Estimated by a model fitted to DFT

formula	space group	case	functional	binding energy at E_F = the conduction band's bottom [eV]
o-HfO2	Pca21	Si on O's site next to interstitial H	estimated HSE06	0.36